Approximate values from a learned model for possibly hypothetical materials:

At the ML-r²SCAN+rVV10 shifted to the HSE06 gap level, Br6 Ca1 Se1 [No. 12] shows a birefringence at 589 nm of 0.20.

According to ML-r²SCAN shifted to the HSE06 gap, Cs1 F4 Fr1 Tl2 [No. 10] has a direct absorption at 589 nm of 0 per μm.